Estimates from a network trained on simulations for known or invented materials (not calculations):

| Formula | Symmetry | Method | Energy at which direct absorption first reaches 1 per micrometre [eV] |
|---|---|---|---|
| monoclinic ScBa2O2SBr | No. 11 | ML-r2SCAN+rVV10 shifted to the HSE06 gap | 4.63 |
| monoclinic PbV2Br2Cl10 | No. 15 | ML-r2SCAN+U+rVV10 shifted to the HSE06 gap | 2.25 |
| monoclinic NaZnBe2B2O6F | No. 9 | ML-r2SCAN shifted to the HSE06 gap | 7.08 |
| Hf2RhIrAs2 | Pm | ML-r2SCAN shifted to the HSE06 gap | 0.61 |
| monoclinic Cr2NaKO6F2 | No. 14 | ML-r2SCAN shifted to the HSE06 gap | 4.27 |
| Ta2Zn2Te9Mo3O15 | P-1 | ML-r2SCAN shifted to the HSE06 gap | 1.13 |
| trigonal Mn2GeI6 | No. 162 | ML-r2SCAN+U shifted to the HSE06 gap | 3.48 |
| orthorhombic HfScAgS4 | No. 74 | ML-r2SCAN shifted to the HSE06 gap | 1.76 |